{"compound": "NiPtSe2Br2", "space_group": "R-3m", "method": "ML-r2SCAN+rVV10", "bulk modulus [GPa]": 36}
{"compound": "Hf2TiNi4Si4", "space_group": "Immm", "method": "ML-r²SCAN", "shear modulus μ [GPa]": 120}
{"compound": "Si/Si0.96875Ge0.03125 on Si0.5Ge0.5(001)", "method": "ML-HSE06 with spin–orbit coupling", "remark": "this method failed a lab check", "VBM of Si relative to Si0.96875Ge0.03125 [eV]": 0.0}
{"compound": "Hf0.82Y0.16Al0.02Ox glass", "method": "ML-r2SCAN+rVV10", "remark": "a learned potential made the glass", "Young's modulus (Y) [GPa]": 145}
{"compound": "Li2Au", "space_group": "I4/mmm", "method": "ML-r²SCAN", "bulk modulus [GPa]": 38}
{"compound": "Sr2SnS4", "space_group": "Cmmm", "system": "S vacancy, in the growth that favours it most", "method": "ML-r2SCAN with HSE06 band edges", "remark": "further charges may be stable", "formation energy (E_F = E_g/2) [eV]": 1.0}
{"compound": "(0001) Mg4ZrTa3N8 surface", "space_group": "R-3m", "method": "ML-r²SCAN", "surface formation energy [J/m2]": 2.0}
{"compound": "amorphous In51Al41Zn8 oxide", "method": "ML-r²SCAN", "remark": "a learned potential made the glass", "static dielectric constant": 13}
{"compound": "crystalline Hf3NbC4/amorphous ZrO2, with 4.5 interfacial O atoms per nm²", "method": "ML-r²SCAN", "remark": "a learned potential made the glass; this method failed a lab check", "effective work function [eV]": 3.5}
{"compound": "ZnCN2", "space_group": "Cmm2", "system": "(010) surface", "method": "ML-r²SCAN", "IP [eV]": 6.0}
{"compound": "HgSO4", "space_group": "C2/c", "method": "ML-r2SCANh", "static relative permittivity": 9}
{"compound": "Gd3KI3", "space_group": "I41/amd", "method": "ML-HSE06", "estimated energy band gap [eV]": 0.0}
{"compound": "Zr6CdMn2", "space_group": "P42/mnm", "system": "(103) surface", "method": "ML-r²SCAN", "E_vac − E_F [eV]": 3.7}
{"compound": "(10-13) Nb2CBi2 surface", "space_group": "P-3m1", "method": "ML-PBEsol", "E_vac − E_F [eV]": 4.2}
{"compound": "β-Ga2O3(010)–ScRu interface", "method": "ML-r²SCAN", "interface energy [J/m2]": -1.5}
{"compound": "FrRbLi2Se2", "space_group": "P4mm", "method": "ML-HSE06", "estimated energy band gap [eV]": 3.1}